Neither calculated nor measured, every value below is a machine-learned model's estimate of what the named method would find. Some random noise has been added.

As for a single Al interstitial at the interface of Ge(001) with an overlayer of Ni3Ge (remark: an idealized interface), the minimum segregation energy (interface minus semiconductor interior, at the most favourable site) with estimated r2SCAN comes out at -3.3 eV.
For the Ir/Ge(001) heterointerface hosting Ga on a host lattice site (remark: an idealized interface), estimated r2SCAN gives the best-site segregation energy as -0.3 eV.
Going by estimated r2SCAN, the dopant segregation energy (positive if the dopant prefers the semiconductor interior to every interface site) for the Zr (hcp)/Ge(001) interface with C substituting for Ge (remark: an idealized interface) should be about -1.7 eV.
The estimated r2SCAN best-site segregation energy for Ga at a site normally held by Si where Eu (bcc) meets SiGe(001) (remark: an idealized interface) is about -1.3 eV.
In the estimated r2SCAN description of the LaGe/Si(001) interface with the Al interstitial (remark: an idealized interface), the interface segregation energy is -1.6 eV.
Modelling As on the Si sublattice where YGa (relaxed from COD 2310244) meets Si(111) (remark: an idealized interface) with estimated r2SCAN, one finds that the segregation energy is -1.88 eV.
The estimated r2SCAN number for the bulk-to-interface transfer energy (dopant energy at the best interface site minus that in the semiconductor) of the Zr_i defect at an interface site in the Mg (hcp)/Ge(001) stack (remark: an idealized interface) is -1.46 eV.
For reference, the estimated r2SCAN energy of segregation (dopant at the optimal interface site minus dopant in the semiconductor) for interstitial Au at the Si(001) face beneath a layer of BaSi (remark: an idealized interface) is about -2.5 eV.
Modelling one Sb atom in place of a host Ge atom at the junction of RhSi (FeSi type) and Ge(001) (remark: an idealized interface) with estimated r2SCAN, one finds that the best-site segregation energy is -1.0 eV.
The estimated r2SCAN data give the segregation energy per atom (most stable interface position minus a position inside the semiconductor) for the Yb3Ge5/Si(111) interface with an extra Cr atom between lattice sites (remark: an idealized interface) as -0.8 eV.
According to estimated r2SCAN, the segregation energy per atom (most stable interface position minus a position inside the semiconductor) for the WGe2 (MoSi2 type)/Si(110) heterointerface hosting Ge substituting for Si (remark: an idealized interface) equals 0.3 eV.
We report the estimated r2SCAN bulk-to-interface segregation energy for the Au/Ge(111) heterointerface hosting the Pt_i defect (remark: an idealized interface) as -1.4 eV.
For the alpha-FeSi2/SiGe(001) interface with a substitutional In atom (remark: an idealized interface), the estimated r2SCAN solute segregation energy (energy with the dopant at its preferred interface site less that with it in the semiconductor) is about -0.81 eV.
Estimated r2SCAN | In on a host lattice site at the Si(110) face beneath a layer of CaGe (remark: an idealized interface) | segregation energy | about -1.3 eV
Within the estimated r2SCAN approximation, the dopant segregation energy (best interface site relative to the semiconductor interior, negative if the interface is preferred) for Ni2Ge (Co2Si type) on Si(110) with an extra Ti atom between lattice sites at the interface (remark: an idealized interface) takes the value -2.2 eV.
Note that the estimated r2SCAN interfacial dopant segregation energy for substitutional In on the Ge site at the interface of Ge(001) with an overlayer of Zr2Si (remark: an idealized interface) is about -0.8 eV.
The segregation energy (final minus initial energy as the dopant leaves the semiconductor interior for the best interface site) that estimated r2SCAN assigns to an extra C atom between lattice sites placed at the ErSi-on-Si(110) interface (remark: an idealized interface) is about -2.4 eV.
The estimated r2SCAN result for the best-site segregation energy (interface minus semiconductor interior) of a substitutional Se atom at the interface between Y and Si(111) (remark: an idealized interface) is -5.2 eV.
